Estimated by a model fitted to DFT

* beta-trisilicon tetranitride, (B_Si + P_N) complex: ML-DFT-HSE06 (remark: shallow levels aren't counted) (2+/+) defect level above the top of the valence band 0.48 eV
* cubic indium sesquioxide, (P_O + Vac_O) complex: ML-DFT-HSE06 (remark: shallow levels aren't counted) (5+/3+) defect level above the top of the valence band 1.08 eV
* diamond (carbon), (Co_C + Si_C) complex: surrogate DFT-HSE06 (remark: shallow levels aren't counted) (2+/+) defect level above the top of the valence band 0.37 eV
* monoclinic hafnium dioxide, (Ag_Hf + Sc_Hf) complex: ML-estimated DFT-HSE06 (remark: shallow levels aren't counted) (-/2-) defect level above the top of the valence band 1.25 eV
* theta-Al2O3 in C2/m, interstitial Ni next to interstitial O: estimated DFT-HSE06 (remark: shallow levels aren't counted) (+/0) defect level above the top of the valence band 2.45 eV
* bromellite (beryllium monoxide), (Si_Be + Vac_O) complex: ML-estimated DFT-HSE06 (remark: shallow levels aren't counted) (-/2-) defect level above the top of the valence band 7.34 eV
* ordered Hf₀.₅Zr₀.₅O₂ in #7, (Ge_Hf + N_O) complex, long-range-ordered alloy: surrogate DFT-HSE06 (remark: shallow levels aren't counted) (+/-) defect level above the top of the valence band 2.14 eV
* zinc-blende gallium monophosphide, (C_Ga + Vac_P) complex: surrogate DFT-HSE06 (remark: shallow levels aren't counted) (2+/+) defect level above the top of the valence band 0.92 eV
* hafnium(IV) silicate (HfSiO₄) in #141, (C_Hf + N_O) complex: estimated DFT-HSE06 (remark: shallow levels aren't counted) (+/0) defect level above the top of the valence band 2.27 eV
* zinc-blende AlAs in F-43m, Te on As's site next to interstitial Cu: surrogate DFT-HSE06 (remark: shallow levels aren't counted) (2+/0) defect level above the top of the valence band 1.45 eV
* alpha-quartz SiO2 in P3221, F on O's site next to interstitial O: surrogate DFT-HSE06 (remark: shallow levels aren't counted) (+/0) defect level above the top of the valence band 1.49 eV
* 4H-carborundum, (Sc_C + Oᵢ) complex: ML-predicted DFT-HSE06 (remark: shallow levels aren't counted) (0/-) defect level above the top of the valence band 2.08 eV
* monoclinic gallia, (I_O + Zr_Ga) complex: estimated DFT-HSE06 (remark: shallow levels aren't counted) (4+/3+) defect level above the top of the valence band 0.33 eV
* indium gallium zinc oxide (InGaZnO₄) in #10, (La_Ga + W_Zn) complex, long-range-ordered alloy: ML-predicted DFT-HSE06 (remark: shallow levels aren't counted) (2+/+) defect level above the top of the valence band 2.68 eV
* rhombohedral perovskite lanthanum aluminum oxide, (Mo_Al + W_La) complex: ML-predicted DFT-HSE06 (remark: shallow levels aren't counted) (0/-) defect level above the top of the valence band 4.52 eV
* Si2N2O in Cmc21, S on O's site next to interstitial Si: ML-DFT-HSE06 (remark: shallow levels aren't counted) (0/2-) defect level above the top of the valence band 5.24 eV